crystal  space group  case  method  remark  result
monoclinic calcium niobium oxide (CaNb2O6)  P21/c  Ca self-interstitial, Δμ at the growth limit of lowest defect ΔHf  ML-r2SCAN with HSE06 band edges  further charges may be stable  defect formation enthalpy with the Fermi energy at midgap -1.1 eV
BaSrInF7  Pnma  Cu on Ba's site, in the growth that favours it most  ML-r2SCAN with HSE06 band edges  further charges may be stable  defect formation enthalpy with the Fermi energy at midgap 0.9 eV
orthorhombic Ca2SiO4  Pnma  Si on the O site  an ML model of the study of a defect (r2SCAN, against HSE06's band edges)  further charges may be stable  defect formation energy for a midgap Fermi level, minimized over the allowed atomic chemical potentials 3.6 eV
trigonal hafnium selenide (HfSe2)  P-3m1  Mn-on-Hf substitution, Δμ at the growth limit of lowest defect ΔHf  ML-r2SCAN+rVV10 with HSE06 band edges  further charges may be stable  defect formation enthalpy with the Fermi energy at midgap 0.4 eV
orthorhombic gadolinium hafnium oxide (Gd2Hf2O7)  Pmm2  O on the Gd site, Δμ at the growth limit of lowest defect ΔHf  ML-r2SCAN with HSE06 band edges  further charges may be stable  defect formation enthalpy with the Fermi energy at midgap 1.9 eV
Sr3GeO  Pnma  Dy on Sr's site, in the growth that favours it most  ML-r2SCAN+rVV10 with HSE06 band edges  further charges may be stable  defect formation enthalpy with the Fermi energy at midgap 0.5 eV
monoclinic ordered SiSe1.5S0.5  Cm  I-on-S substitution, Δμ at the growth limit of lowest defect ΔHf  ML-r2SCAN+rVV10 with HSE06 band edges  further charges may be stable  defect formation enthalpy with the Fermi energy at midgap 2.0 eV
Ga3AlAs4  P-43m  As on Ga's site, in the growth that favours it most  ML-r2SCAN with HSE06 band edges  further charges may be stable  defect formation enthalpy with the Fermi energy at midgap 1.6 eV
tetragonal copper zinc indium sulfide (CuZn2InS4)  I-42m  Mg-on-In substitution  an ML model of the study of a defect (r2SCAN, against HSE06's band edges)  further charges may be stable  defect formation energy for a midgap Fermi level, minimized over the allowed atomic chemical potentials 0.2 eV
WMoO6  Amm2  interstitial W, in the growth that favours it most  ML-r2SCAN with HSE06 band edges  further charges may be stable  defect formation enthalpy with the Fermi energy at midgap -1.6 eV
orthorhombic radium scandium oxide (Ra2Sc2O5)  Ima2  F-on-O substitution, Δμ at the growth limit of lowest defect ΔHf  ML-r2SCAN with HSE06 band edges  further charges may be stable  defect formation enthalpy with the Fermi energy at midgap -1.0 eV
monoclinic lead cerium manganese oxide (Pb2CeMnO6)  C2/m  Sc-on-Mn substitution, Δμ at the growth limit of lowest defect ΔHf  ML-r2SCAN+rVV10 with HSE06 band edges  further charges may be stable  defect formation enthalpy with the Fermi energy at midgap 0.5 eV
Bi2SeS2  C2/m  Rh on Bi's site  an ML model of the study of a defect (r2SCAN+rVV10, against HSE06's band edges)  further charges may be stable  defect formation energy for a midgap Fermi level, minimized over the allowed atomic chemical potentials 1.2 eV
orthorhombic barium niobium oxide (Ba2Nb2O7)  Cmc21  La-on-Ba substitution, Δμ at the growth limit of lowest defect ΔHf  ML-r2SCAN with HSE06 band edges  further charges may be stable  defect formation enthalpy with the Fermi energy at midgap -1.6 eV
Fe6NbVTe8  Pm  Nb on V's site, in the growth that favours it most  ML-r2SCAN+rVV10 with HSE06 band edges  further charges may be stable  defect formation enthalpy with the Fermi energy at midgap 0.2 eV
Na2SiO2(OH)2·4H2O  P-1  Nd on Na's site, in the growth that favours it most  ML-r2SCAN+rVV10 with HSE06 band edges  further charges may be stable  defect formation enthalpy with the Fermi energy at midgap 3.2 eV
triclinic RaSb2F12  P-1  K-on-Ra substitution, Δμ at the growth limit of lowest defect ΔHf  ML-r2SCAN+rVV10 with HSE06 band edges  further charges may be stable  defect formation enthalpy with the Fermi energy at midgap 0.0 eV
monoclinic ordered Mg0.5Zn0.5GeP2  P21  Zn on the Mg site, Δμ at the growth limit of lowest defect ΔHf  ML-r2SCAN with HSE06 band edges  further charges may be stable  defect formation enthalpy with the Fermi energy at midgap 0.0 eV
BaGa2O4  Pnma  Mg on Ga's site, in the growth that favours it most  ML-r2SCAN with HSE06 band edges  further charges may be stable  defect formation enthalpy with the Fermi energy at midgap 0.1 eV
orthorhombic ordered BaSe0.8S0.2  Immm  Be-on-S substitution, Δμ at the growth limit of lowest defect ΔHf  ML-r2SCAN+rVV10 with HSE06 band edges  further charges may be stable  defect formation enthalpy with the Fermi energy at midgap 1.2 eV
monoclinic Ni2As2O7  C2/c  Ni on the As site, Δμ at the growth limit of lowest defect ΔHf  ML-r2SCAN with HSE06 band edges  further charges may be stable  defect formation enthalpy with the Fermi energy at midgap 4.0 eV
orthorhombic calcium hydride (CaH2)  Pnma  Cu at an interstitial site, Δμ at the growth limit of lowest defect ΔHf  ML-r2SCAN with HSE06 band edges  further charges may be stable  defect formation enthalpy with the Fermi energy at midgap 1.5 eV
Ga3GeCN3  Pmn21  Ir on C's site, in the growth that favours it most  ML-r2SCAN with HSE06 band edges  further charges may be stable  defect formation enthalpy with the Fermi energy at midgap 4.1 eV
Ge2ON2  P1  O vacancy, in the growth that favours it most  ML-r2SCAN with HSE06 band edges  further charges may be stable  defect formation enthalpy with the Fermi energy at midgap 0.8 eV